C5H9N2O8Sm (C222_1) | ML-r2SCAN+rVV10 | conduction-band effective mass 7.3 mₑ
Co3Ag3Ge3Te4O8 (Cm) | ML-r2SCAN+U | conduction-band effective mass 1.50 mₑ
Cs2KBr3 (P-3m1) | ML-r²SCAN | conduction-band effective mass 0.39 mₑ
lithium tetrafluoroantimonate (I4_1/a) | ML-r²SCAN | conduction-band effective mass 1.46 mₑ
CuMg9O10 (C2/m) | ML-r²SCAN | conduction-band effective mass 10.0 mₑ
ordered Hg0.5Cd0.5Te (P-4m2) | ML-r2SCAN+rVV10 | conduction-band effective mass 0.050 mₑ
Rb2GdScTe4 (P-3m1) | ML-r2SCAN+rVV10 | conduction-band effective mass 0.78 mₑ
aluminum trifluoride (Pnma) | ML-r²SCAN | conduction-band effective mass 0.58 mₑ
AcYMn4Ge2O15 (I-42m) | ML-r2SCAN+U | conduction-band effective mass 1.88 mₑ
Ti6Cu10Pt9O40 (R-3) | ML-r²SCAN | conduction-band effective mass 4.8 mₑ
MgZn3Sn2Ge2N8 (I-4) | ML-r²SCAN | conduction-band effective mass 0.166 mₑ
KMnH2BP2O9 (P2_1/c) | ML-r2SCAN+U | conduction-band effective mass 0.54 mₑ
USe2Cl2 (C2/m) | ML-r2SCAN+rVV10 | conduction-band effective mass 8.4 mₑ
LiPr2SbO6 (P2_1/c) | ML-r²SCAN | conduction-band effective mass 0.99 mₑ
BiRe3S4F2 (P-1) | ML-r2SCAN+rVV10 | conduction-band effective mass 1.04 mₑ
PbZnB2O5 (C2) | ML-r2SCAN+rVV10 | conduction-band effective mass 0.97 mₑ
Te12H18 (P-1) | ML-r2SCAN+rVV10 | conduction-band effective mass 0.41 mₑ
NaMnAsO5 (C2/c) | ML-r2SCAN+U | conduction-band effective mass 1.64 mₑ
BaCa2As2 (Pnma) | ML-r2SCAN+rVV10 | conduction-band effective mass 0.67 mₑ
barium molybdate (C2/m) | ML-r²SCAN | conduction-band effective mass 2.9 mₑ
K2NpGeS4 (P2/m) | ML-r2SCAN+rVV10 | conduction-band effective mass 8.8 mₑ
ScSnF7 (Imma) | ML-r²SCAN | conduction-band effective mass 1.00 mₑ
Sc3Cr4GaO12 (R-3c) | ML-r2SCAN+U | conduction-band effective mass 4.0 mₑ
potassium orthogermanate (P2_1/c) | ML-r²SCAN | conduction-band effective mass 0.47 mₑ
CuHgZnBr5 (C222) | ML-r2SCAN+rVV10 | conduction-band effective mass 0.35 mₑ
CdIn3O5F (I2_12_12_1) | ML-r2SCAN+D4, without spin-orbit coupling | conduction-band effective mass 0.208 mₑ
Na2W4O13 (P-1) | ML-r²SCAN | conduction-band effective mass 1.57 mₑ
Ni4SiO7 (P63) | ML-r2SCAN+U+rVV10 | conduction-band effective mass 6.5 mₑ
PbHfSi2O7 (C2) | ML-r²SCAN | conduction-band effective mass 1.15 mₑ
Ba9LaCr4N15 (P31) | ML-r²SCAN | conduction-band effective mass 3.4 mₑ
SrGa2B2O7 (Cmcm) | ML-r²SCAN | conduction-band effective mass 0.49 mₑ
Rb2K3TlF6 (C2/m) | ML-r²SCAN | conduction-band effective mass 1.09 mₑ